# Approximate values from a learned model for real and hypothetical materials (not simulated directly)

When Rb₃K(O₂)₄ in I-42m is calculated with ML-r2SCAN + spin-orbit coupling, the conduction band spin splitting parameter αc is 0.0541 eV Å. We ran ML-r2SCAN shifted to the HSE06 gap on Rb₃(SH₃)₄H₃ in Pbcn and found that its estimated excess of the optical onset over the energy gap is 0.146 eV. We ran ML-r2SCAN+U on CeSiMnO₅ in P3₁ and found that its vibrational Helmholtz energy A_vib at 1000 K is -204 meV atom⁻¹. When K₂HgGeS₄ in Pc is calculated with ML-r2SCAN, of the electrons alone, at long wavelengths, the optical index n is 2.10. We ran ML-r2SCAN+U on HgGaF4 in P21/c (at 300 K) and found that its tunnelling contribution as a percentage of thermal conductivity is 30.0. When Li4SiS4 in P-6 is calculated with ML-r2SCAN, the sound velocity vT (shear mode) is 3.27 km s⁻¹. We ran ML-r2SCAN on AgAlTeO₆ in P-31c and found that its gravimetric heat capacity at constant volume (298 K) is 0.450 J/g·K. We ran ML-r2SCAN shifted to the HSE06 gap on ZnAl₂SeS₃ in P1 and found that its refractive index at 589 nm is 2.32. When Mg₃In₈Ni₃As₂Ru₂ in P4mm is calculated with ML-r2SCAN, the smallest principal plasma frequency is 2.19 eV. We ran ML-r2SCAN+rVV10 on V₃H₄CF₄ in P1 and found that its energy offset between the first and second valence bands is 0.028 eV. When MoIr on AlGaAs₂(110) is calculated with ML-r2SCAN with HSE06 band edges (remark: this method failed a lab check), the hole Schottky barrier is 0.99 eV. When In5S5Cl in Pmn21 is calculated with ML-r2SCAN, the gravimetric heat capacity at constant volume (298 K) is 0.332 J/g·K. When intermetallic YRu₃In in I4mm is calculated with ML-r2SCAN, the sound velocity vT (shear mode) is 2.23 km s⁻¹. We ran ML-r2SCAN+rVV10 shifted to the HSE06 gap on CdCuSeSO6 in R3 and found that its birefringence at 589 nm is 0.159. We ran ML-r2SCAN+rVV10 shifted to the HSE06 gap on TlBiO₃ (thallium bismuth oxide) in R-3 and found that its long-wavelength limit of the optical refractive index n∞ is 2.45. We ran ML-r2SCAN on Tl3Ga7S12 in P21 and found that its sound velocity vT (shear mode) is 1.83 km s⁻¹.